Values estimated by a neural network for possibly hypothetical materials:

crystal; space group; theory; remark; result
CoZr on amorphous ZrO2; -; ML-r2SCAN; "a learned potential made the glass; this method failed a lab check"; EWF 3.7 eV
HScO2; Pna21; ML-r2SCAN; -; formation enthalpy -2.7 eV/atom